Predictions of a model fitted to DFT for possibly hypothetical materials (not first-principles results)

Cs2IrO4Pd [Amm2] by ML-hybrid DFT (HSE06) -> predicted VBM–CBM gap 2.33 eV
KMo3S3 [P63/m] by ML-hybrid DFT (HSE06) -> predicted VBM–CBM gap 0.00 eV
Al2AsLiS2 [I-4m2] by ML-DD-RSH-CAM -> predicted VBM–CBM gap 3.34 eV
N5Tm4 [C2/m] by ML-HSE06+D3 (remark: 4f levels left out) -> predicted VBM–CBM gap 1.00 eV